Machine-learning estimates, not calculations

The C interstitial carrying total charge +2 in zinc-blende AlAs was studied in estimated r2SCAN, where its long-range migration barrier equals 1.08 eV.

Si migration by the interstitial mechanism in YOF (R-3m) (rhombohedral, charge +4) was studied in ML-estimated HSE06, where its diffusion barrier equals 2.03 eV.

Cr interstitial carrying total charge 0 in BAs (F-43m) (zinc-blende) was studied in ML-estimated HSE06, where its kinetic barrier to long-range diffusion equals 2.28 eV.

Within estimated HSE06, migration of interstitial I in CdTe (F-43m) (zinc-blende, charge -1) is found to have a migration barrier of 0.86 eV.

Within surrogate r2SCAN, Lu migration by the interstitial mechanism in HfZrO4 (Pc) (ordered ferroelectric, charge +1) is found to have a migration barrier of 1.95 eV.

Substitutional Mg on the Si sublattice diffusing with a Si vacancy carrying total charge -4 in 4H-SiC was studied in ML-predicted HSE06, where its kinetic barrier to long-range diffusion equals 3.61 eV.

Within ML-estimated r2SCAN, carbon migration by the vacancy mechanism in Y3Al5O12 (Ia-3d) (garnet, on O's site, paired with a vacancy of O, charge -2) is found to have an energy barrier for diffusion (excluding formation) of 3.6 eV.

The +1 state of Br on the O site paired with a O vacancy in Al2O3 (R-3c) (corundum) was studied in ML-predicted r2SCAN, where its rate-limiting migration barrier equals 4.89 eV.